# Surrogate-model predictions for real and hypothetical materials (not simulated directly)

[ML-r2SCAN+U] triclinic Ca4Al3FeSiBO14 in P1, No. 1 (remark: without LO-TO splitting): highest zone-center phonon = 1090 cm-1
[ML-r²SCAN] amorphous Fe56B36Zr8 (remark: a learned potential made the glass): formation energy = -0.10 eV/atom
[ML-r²SCAN] monoclinic Ag2Mg in Cm, No. 8: plasma frequency = 7.93 eV
[ML-r²SCAN] rhombohedral YMg2Na4Sn in R-3m, No. 166: formation energy = -0.11 eV/atom
[ML-r²SCAN] orthorhombic Mn12VAl3 in Pmmm, No. 47: plasma frequency = 2.69 eV
[ML-DD-RSH-CAM] monoclinic Ba2Ca(BO3)2 in C2/m, No. 12, Na replacing Ca (Na_Ca) (remark: further charges may be stable): transition level above valence band (0/-1) = 2.07 eV
[ML-r2SCAN+rVV10] Cd2TiSiP4 in I-42m, (001) surface: surface energy = 0.92 J/m2
[ML-r2SCAN+rVV10] amorphous Ta41Sc38Mo21 oxynitride with 29% N (remark: a learned potential made the glass): Young's modulus = 128 GPa
[ML-r2SCAN+rVV10 with HSE06 band edges] Cs2Se3(010)/rhombohedral InSe(0001) stack: valence offset (film less substrate) = 0.97 eV
[ML-DD-r2SCANH] SrAl4O7 in C2/c: estimated band gap = 7.71 eV
[ML-r2SCAN+rVV10] Pm-3m LaCd(110) on F-43m GaSb(100) (remark: this method failed a lab check): work of separation = 1.82 J/m²
[ML-r²SCAN] tetragonal Hf2OsSi2 in P4/mbm, No. 127: shear modulus = 124 GPa
[ML-r2SCAN, from the Fermi surface] Nb3In2Ni6C4 in Amm2: mean plasma frequency = 2.70 eV
[ML-r²SCAN] (1 0 1)-oriented monoclinic Ni30OsTe9 surface in Cm, No. 8: adsorption energy of O by r2SCAN = 0.13 eV
[ML-r2SCAN+rVV10] amorphous Ge50Zr16Ga34 (remark: a learned potential made the glass): density = 6.07 g/cm³
[ML-r2SCAN+rVV10 with HSE06 band edges] Fm-3m ScSe(100) on Pa-3 FeSe2(100) (remark: this method failed a lab check): electron barrier = 0.25 eV
[ML-r2SCAN+rVV10] V(110) on CaMoO4(001) (scheelite structure) (remark: this method failed a lab check): work of separation = 2.80 J/m²
[ML-r²SCAN] orthorhombic TaMn9Cr3SiSe in Pnma, No. 62: plasma frequency = 1.61 eV
[ML-r²SCAN] orthorhombic WOs2Ir in Cmcm, No. 63: bulk modulus = 367 GPa
[ML-r²SCAN] zirconium in silver at 400 K: free energy of segregation to grain boundaries = -0.19 eV
[an ML model of the study of a defect (r2SCAN, against HSE06's band edges)] Cd2SnSiP4 in I-4, Al on Sn's site (remark: further charges may be stable): defect's formation energy in mid-gap, under the growth that favours it = 0.10 eV
[ML-r²SCAN] amorphous Ge10S67Se23 (remark: a learned potential made the glass): static dielectric constant = 5.43
[ML-r²SCAN] amorphous SiO2/HfO2 with an oxide layer of 75% Ag and 25% Ti (remark: a learned potential made the glass; this method failed a lab check; the HfO2 is largely crystalline): threshold shift = -0.859 V
[ML-r2SCAN+rVV10 with HSE06 band edges] Bi(01-12)/single-layer BiOBr (remark: this method failed a lab check): electron barrier = -0.34 eV